Estimated by a model fitted to DFT

{"formula": "cubic ScPt(110)/A15 Nb3Au(110)", "xc": "ML-estimated r²SCAN+rVV10", "work per unit area to separate the interface into two free surfaces [J/m²]": 3.39}